Predictions of a model fitted to DFT for materials that may not exist.

We ran ML-r2SCAN meta-GGA on a MgLaSrSbO6(010) slab in Pc, no. 7 and found that its specific surface energy is 1.41 J/m2.
We ran ML-r2SCAN meta-GGA on a Pd8Np(101) slab in I4/mmm, no. 139 and found that its specific surface energy is 1.61 J/m2.
We ran ML-r2SCAN meta-GGA on a CoSb7Ni12(31-42) slab in R-3, no. 148 and found that its specific surface energy is 1.04 J/m2.
When a GeMnO4(012) slab in P2/c, no. 13 is calculated with ML-r2SCAN meta-GGA, the specific surface energy is 1.38 J/m2.
We ran ML-r2SCAN meta-GGA on an AgRuZr2(102) slab in P4/mmm, no. 123 and found that its specific surface energy is 1.61 J/m2.
When the (100) surface of Sr3Ni2Ge4 in C2/m is calculated with ML-r2SCAN meta-GGA, the specific surface energy is 0.93 J/m2.
When a HoRbP2O7(001) slab in P21/c, no. 14 is calculated with ML-r2SCAN+U, the specific surface energy is 0.59 J/m2.
We ran ML-r2SCAN meta-GGA on an InW2N(20-21) slab in P-6m2, no. 187 and found that its specific surface energy is 1.37 J/m2.
We ran ML-r2SCAN meta-GGA on a Cu2GeSe2S(100) slab in Cmc21, no. 36 and found that its specific surface energy is 0.24 J/m2.
When a PtIrNb6(110) slab in Pm-3, no. 200 is calculated with ML-r2SCAN meta-GGA, the specific surface energy is 2.87 J/m2.
We ran ML-r2SCAN+rVV10 on an Y2SiGa(131) slab in Cmcm, no. 63 and found that its specific surface energy is 1.31 J/m2.
When a Sc2RbS3(0001) slab in P-3m1, no. 164 is calculated with ML-DFT (PBEsol), the specific surface energy is 0.45 J/m2.
When a PaCs3Se8(101) slab in I-42m, no. 121 is calculated with ML-r2SCAN+rVV10, the specific surface energy is 0.25 J/m2.
When an AlFe3C(02-21) slab in R-3m, no. 166 is calculated with ML-r2SCAN meta-GGA, the specific surface energy is 2.12 J/m2.
We ran ML-r2SCAN meta-GGA on a GaBeRh2(102) slab in P4/mmm, no. 123 and found that its specific surface energy is 2.11 J/m2.
We ran ML-r2SCAN meta-GGA on a Lu3YO6(131) slab in C2/m, no. 12 and found that its specific surface energy is 1.07 J/m2.